Estimated by a model fitted to DFT

Task: estimate the surrogate HSE06 result for an In_Zr substitution beside beryllium replacing a zirconium atom in monoclinic ZrO2 (P21/c).
Answer: binding energy (positive if they attract) (Be_Zr(+1) + In_Zr(-1) → Be_Zr–In_Zr(0)) 1.02 eV

Q: What does ML-HSE06 give for sulfur substituting for carbon paired with an extra, interstitial sodium atom in 4H-SiC?
A: The energy released by the reaction S_C(+1) + Na_i(+1) → S_C–Na_i(+2) is -0.25 eV.

Task: estimate the ML-predicted r2SCAN result for Sb(i) [+3] in CdTe (F-43m) (zinc-blende).
Answer: rate-limiting migration barrier 0.96 eV

Task: estimate the ML-predicted HSE06 result for barium in place of one gallium atom paired with a V_Ga vacancy in hexagonal GaN (remark: shallow levels aren't counted).
Answer: -2/-3 ionization level above the VBM 2.59 eV

Q: What does ML-estimated HSE06 give for Mo on B's site next to Si on As's site in cubic BAs (F-43m)?
A: The pair binding energy (Mo_B(+1) + Si_As(-1) → Mo_B–Si_As(0)) is 0.84 eV.

Q: What does ML-estimated HSE06 give for Sc on Hf's site next to Si on Hf's site in polar orthorhombic HfO2?
A: The equilibrium binding energy at the host's own trapped hole's level is 0.37 eV.

Task: estimate the ML-HSE06 result for Cd on the Ge sublattice directly beside a single Ge vacancy in rutile GeO2.
Answer: Fermi-level-dependent binding energy at the conduction band's bottom -2.03 eV

Task: estimate the ML-predicted HSE06 result for Y occupying one Si site with Nb on the Si sublattice as its nearest neighbour in β-Si3N4.
Answer: energy gain upon Nb_Si(+1) + Y_Si(-1) → Nb_Si–Y_Si(0) 0.84 eV

Task: estimate the estimated HSE06 result for the 1NN complex of interstitial O with the Fe interstitial in bixbyite In2O3 (remark: shallow levels aren't counted).
Answer: energy of the +1/0 transition above the valence band top 2.02 eV

Task: estimate the estimated HSE06 result for the C_O-Nb_Si complex in low quartz (SiO2) (remark: shallow levels aren't counted).
Answer: transition level above valence band (+3/+2) 1.15 eV

Q: What does surrogate HSE06 give for a nearest-neighbor pair of Mg on the Al site and substitutional Fe on the Al sublattice in α-Al2O3?
A: The energy released by the reaction Fe_Al(+2) + Mg_Al(0) → Fe_Al–Mg_Al(+2) is 0.43 eV.

Q: What does surrogate HSE06 give for the Ni_i defect immediately neighbouring one K atom in an interstitial position in cubic Y2O3 (Ia-3)?
A: The pair binding energy at total charge 0 is 0.46 eV.